Approximate values from a learned model for possibly hypothetical materials (not first-principles results)

## orthorhombic ZnMn₅Cl₁₂ (Cmc2₁)
ML-r²SCAN+U+rVV10 results
predicted band-gap energy: 4.0 eV

## Ge₂₉Si₁₀Sb₂₄Se₃₇ glass (at.%)
ML-r²SCAN+D3 results
remark: a learned potential made the glass
predicted bandgap without tail states: 1.2 eV

## film of CaF₂ (111) [Fm3̄m] on Lu₂O₃ (110) [Ia3̄]
ML-r²SCAN+rVV10 with HSE06 band edges results
valence band discontinuity ΔE_v (positive if higher in CaF₂): -3.2 eV

## Ba3YGa2O8 (C2/m), (11-2) surface
ML-r²SCAN results
surface energy γ: 0.9 J/m²

## amorphous Sn59Al28Ga13 oxide
ML-r²SCAN results
remark: a learned potential made the glass
low-frequency dielectric constant: 13

## Ni4Hg2SeO10 (P-1)
ML-r²SCAN and r²SCAN+rVV10 results
high-frequency dielectric constant: 7.4

## amorphous Sc50Al30Ti20 oxide
ML-r²SCAN with HSE06's shift results
remark: a learned potential made the glass; this method failed a lab check
predicted band gap energy by the Tauc method: 4.5 eV

## amorphous SiO2/HfO2 with an oxide layer of 50% P and 50% Tm, at 10.9×10¹⁴ cations/cm²
ML-r²SCAN results
remark: a learned potential made the glass; this method failed a lab check; the HfO2 is largely crystalline
threshold voltage shift: -0.27 V